Predictions of a model fitted to DFT for materials that may not exist (not calculations):

Within ML-hybrid DFT (HSE06), F on S's site in Rb3Hf3S4O2F3 [P21/m] (remark: further charges may be stable) is found to have an E(+1/0) - E$_{VBM}$ of 3.2 eV. Interstitial Tl in Tl3CeU2Se6 [P-1] was studied in ML-DD-RSH-CAM (remark: further charges may be stable), where its E(+1/0) - E$_{VBM}$ equals 1.5 eV. O$_{i}$ in Mg$_{2}$BeO$_{3}$ [Imm2] was studied in ML-r2SCAN with HSE06 band edges (remark: further charges may be stable), where its E(+1/0) - E$_{VBM}$ equals 0.7 eV. Al$_{Nb}$ in SrNbSbO$_{6}$ [P$\bar{3}$1c] was studied in ML-r2SCAN with HSE06 band edges (remark: further charges may be stable), where its E(+1/0) - E$_{VBM}$ equals 1.2 eV. Within ML-hybrid DFT (HSE06), F$_{Se}$ in BaAgScSe$_{3}$ [P2$_{1}$/m] (remark: further charges may be stable) is found to have an E(+1/0) - E$_{VBM}$ of 1.4 eV. Within ML-hybrid DFT (HSE06), Sb on Sn's site in SnPO3F [P21/c] (remark: further charges may be stable) is found to have an E(+1/0) - E$_{VBM}$ of 3.0 eV. Within ML-r2SCAN with HSE06 band edges, interstitial Cu in Cu3PS4 [Pmn21] (remark: further charges may be stable) is found to have an E(+1/0) - E$_{VBM}$ of 1.5 eV. O$_{N}$ in SrMg$_{2}$N$_{2}$ [P$\bar{3}$m1] was studied in ML-hybrid DFT (HSE06) (remark: further charges may be stable), where its E(+1/0) - E$_{VBM}$ equals 3.0 eV.